Estimates for ideal, clean interfaces

K(110) on NbN(001) (rock salt structure) by surrogate r2SCAN+rVV10 (remark: this method has passed no lab check, and failed one on pairs that react) => work of separation W$_{sep}$ 0.65 J/m2
Pnnm RuSb2(101) on P42/ncm AuBr(001) by surrogate r2SCAN+rVV10 => work of separation W$_{sep}$ 0.37 J/m2
lanthanum monotelluride (100)/ScPt (110) junction by surrogate r2SCAN+rVV10 => work of separation W$_{sep}$ 1.14 J/m2
barium zincate (01$\bar{1}$2)/Ba$_2$PdF$_6$ (100) junction by surrogate r2SCAN+rVV10 => work of separation W$_{sep}$ 1.18 J/m2